Estimates only: a machine-learned model predicted what each named method would give, and no value below is a calculation or measurement. Some random noise has been added.

The ML-predicted HSE06 result for the binding energy (neutral pair relative to its separate neutral parts, positive if bound) of the nearest-neighbour configuration of Fe substituting for Ge and the Cl_i defect in germanium is 1.1 eV.
The value we adopt for the ML-predicted HSE06 binding energy (neutral pair relative to its separate neutral parts, positive if bound) of substitutional Sr on the Ge site in the first coordination shell of a single Ge vacancy in SiGe is 3.4 eV.
The ML-predicted HSE06 neutral-state binding energy for a single F interstitial adjacent to the O_P substitutional defect in GaP is 2.77 eV.
Within the ML-predicted HSE06 approximation, the binding energy (separated minus paired, all defects neutral) for a substitutional Sb atom with substitutional Cu as its nearest neighbour in Ge (Fd-3m) takes the value 1.0 eV.
